Estimated by a model fitted to DFT

At the ML-estimated HSE06 level, Te on O's site next to Zn on Ce's site in ceria (CeO2) (space group Fm-3m) shows a binding energy (positive if they attract) (Fermi level at mid-gap) of 1.92 eV.
According to surrogate HSE06, a complex of a silicon monovacancy and chromium at an interstitial site in beta-Si₃N₄ (space group P6₃/m, #176) has a binding energy (positive if they attract) (v_Si(-1) + Cr_i(+2) → v_Si–Cr_i(+1)) of 5.03 eV.
At the ML-estimated HSE06 level, a complex of iron at the germanium position and a germanium monovacancy in zinc blende SiGe (ordered alloy phase) shows a binding energy (positive if they attract) (Fermi level at mid-gap) of 0.67 eV.
At the ML-estimated HSE06 level, Cl on Si's site next to Sn on Si's site in diamond cubic Si (space group Fd-3m) shows a binding energy (positive if they attract) (Fermi level at the conduction band's bottom) of 0.49 eV.
According to ML-estimated HSE06, a complex of sulfur at the nitrogen position and lithium at an interstitial site in h-BN (space group P6₃/mmc, #194) has a binding energy (positive if they attract) (S_N(0) + Li_i(0) → S_N–Li_i(0)) of 2.12 eV.
At the estimated HSE06 level, a complex of aluminum at the hafnium position and hafnium on the oxygen site in ferroelectric orthorhombic HfO₂ shows a binding energy (positive if they attract) (Fermi level at the conduction band's bottom) of 0.81 eV.
At the ML-estimated HSE06 level, a complex of arsenic at the tellurium position and iodine at the tellurium position in sphalerite-type CdTe shows a binding energy (positive if they attract) (As_Te(+1) + I_Te(+1) → As_Te–I_Te(+2)) of -0.01 eV.
At the ML-predicted HSE06 level, a complex of tin on a lattice site and cobalt at an interstitial site in diamond-cubic Ge shows a binding energy (positive if they attract) (between neutral defects) of -0.02 eV.
According to surrogate HSE06, Ca on In's site next to a vacancy of In in bixbyite In2O3 (space group Ia-3) has a binding energy (positive if they attract) (between neutral defects) of 1.42 eV.
According to ML-HSE06, a complex of sodium at the hafnium position and a hafnium monovacancy in tetragonal HfSiO₄ (space group I4₁/amd, #141) has a binding energy (positive if they attract) (Fermi level at mid-gap) of -2.55 eV.
At the surrogate HSE06 level, La on Sn's site next to Zn on Sn's site in α-SnO (space group P4/nmm) shows a binding energy (positive if they attract) (La_Sn(+1) + Zn_Sn(0) → La_Sn–Zn_Sn(+1)) of 0.28 eV.
According to ML-predicted HSE06, Re on Ga's site next to S on As's site in zinc-blende GaAs (space group F-43m) has a binding energy (positive if they attract) (between neutral defects) of 0.82 eV.
According to estimated HSE06, a complex of bromine at the nitrogen position and indium at the gallium position in wurtzite GaN (space group P6₃mc, #186) has a binding energy (positive if they attract) (Fermi level at the conduction band's bottom) of 0.14 eV.
At the ML-predicted HSE06 level, a complex of lithium at the aluminum position and tin at the aluminum position in alpha-Al₂O₃ (space group R-3c, #167) shows a binding energy (positive if they attract) (Li_Al(-2) + Sn_Al(-1) → Li_Al–Sn_Al(-3)) of -0.57 eV.
According to estimated HSE06, In on Al's site next to Re on Al's site in wurtzite AlN (space group P63mc) has a binding energy (positive if they attract) (between neutral defects) of 0.09 eV.
At the ML-estimated HSE06 level, a complex of gallium at the oxygen position and copper at an interstitial site in baddeleyite (ZrO₂) shows a binding energy (positive if they attract) (Ga_O(+1) + Cu_i(+1) → Ga_O–Cu_i(+2)) of 0.62 eV.
According to estimated HSE06, Nb on Mo's site next to interstitial Li in 2H-MoS2 (space group P63/mmc) has a binding energy (positive if they attract) (Nb_Mo(-1) + Li_i(+1) → Nb_Mo–Li_i(0)) of 0.37 eV.
At the estimated HSE06 level, a complex of boron at the beryllium position and copper at an interstitial site in wurtzite BeO (space group P6₃mc, #186) shows a binding energy (positive if they attract) (Fermi level at the valence band's top) of -1.32 eV.
At the surrogate HSE06 level, a complex of germanium on a lattice site and platinum on a lattice site in cubic diamond (C) shows a binding energy (positive if they attract) (Ge_C(0) + Pt_C(0) → Ge_C–Pt_C(0)) of -0.22 eV.
At the ML-estimated HSE06 level, B on Si's site next to interstitial C in α-quartz SiO2 (space group P3221) shows a binding energy (positive if they attract) (Fermi level at the valence band's top) of 2.77 eV.
At the estimated HSE06 level, a complex of calcium at the lanthanum position and indium at the aluminum position in rhombohedral LaAlO₃ (space group R-3c, #167) shows a binding energy (positive if they attract) (Fermi level at mid-gap) of 0.05 eV.
According to ML-predicted HSE06, a complex of palladium at the silicon position and hydrogen at an interstitial site in 3C-SiC has a binding energy (positive if they attract) (Pd_Si(-2) + H_i(+1) → Pd_Si–H_i(-1)) of 2.44 eV.
At the ML-estimated HSE06 level, Cu on Zr's site next to W on Hf's site in HfZrO4 (space group Pc) (an ordered alloy) shows a binding energy (positive if they attract) (Cu_Zr(-3) + W_Hf(0) → Cu_Zr–W_Hf(-3)) of 0.26 eV.
According to ML-predicted HSE06, Mg on Ga's site next to Mo on Ga's site in zinc-blende GaP (space group F-43m) has a binding energy (positive if they attract) (Fermi level at mid-gap) of 0.44 eV.